Predictions of a model fitted to DFT for known or invented materials.

Task: estimate the ML-RPBE result for a (132) slab of orthorhombic In2RhSn (Cmcm, No. 63).
Answer: WF 4.1 eV

Task: estimate the ML-r²SCAN+rVV10 with HSE06 band edges result for P63/mmc Lu(0001) on Fm-3m BaO(100) (remark: this method failed a lab check).
Answer: Schottky barrier to the conduction band 0.0 eV